Estimates, from a fitted model

ML-estimated refractive index
Pb0.516Cd0.3781Tl0.0199Sr0.085F2: 1.70
ScCuAgSeO6: 1.95
La6Ti4Si2O21: 2.15
Er4Ba(SeO)4: 2.64
As2Te4O13: 2.00
Ag4Hf5O12 (space group No. 2): 2.16
RbGaTe2: 2.50
Zn2PHS5: 2.19
In3Ag3Ge2Se8: 2.87
RbZn2ICl6: 1.71
TlSi3SbO9: 1.69
Ba5As3HO12: 1.76
SrMg3Si2O8: 1.67
Ca3Fe2H12O12: 1.76
Li3SiF7: 1.34
Rb2PtBr6: 2.06